A fitted model's guesses for real and hypothetical materials:

Rh2GeS5 (P-1, No. 2) was studied in ML-r²SCAN and HSE06, where its static ε_r equals 12. Na5BrCl4 (R-3m) was studied in ML-r²SCAN, where its static ε_r equals 5.9. Ca(SeO)2(PO4)2 (Fdd2) was studied in ML-r²SCAN+U and HSE06, where its static ε_r equals 9. Within ML-r²SCAN and HSE06, CsCrCu5Sn2S8 (P-1, No. 2) is found to have a static ε_r of 11. Within ML-r²SCAN, Ca8PtGe2O14 (Pnma) is found to have a static ε_r of 13. Within ML-r²SCAN and r²SCAN+rVV10, SrSn2Te3 (Immm, No. 71) is found to have a static ε_r of 135. CsGd2CuS4 (Cmcm, No. 63) was studied in ML-r²SCAN+rVV10, where its static ε_r equals 14. CuZn4S4F (P213, No. 198) was studied in ML-r²SCAN, where its static ε_r equals 10. Within ML-r²SCAN and r²SCAN+rVV10, NbSbCl4O2 (C2) is found to have a static ε_r of 19. Within ML-r²SCAN, HAlO2 (P-1, No. 2) is found to have a static ε_r of 8. Within ML-r²SCAN+U, TaVO5 (P4/n, No. 85) is found to have a static ε_r of 24. Within ML-r²SCAN and HSE06, Cu3In2(AsO4)4 (P21/c, No. 14) is found to have a static ε_r of 8. Within ML-r²SCAN, Sr7Ti(BO3)6 (R-3, No. 148) is found to have a static ε_r of 12. Within ML-r²SCAN and r²SCAN+rVV10, FrAlTe2 (C2/c) is found to have a static ε_r of 8. Na4HfO4 (P-1, No. 2) was studied in ML-HSE, where its static ε_r equals 6.4. Within ML-r²SCAN+U and HSE06, Al2BTaO6 (P21/m) is found to have a static ε_r of 11.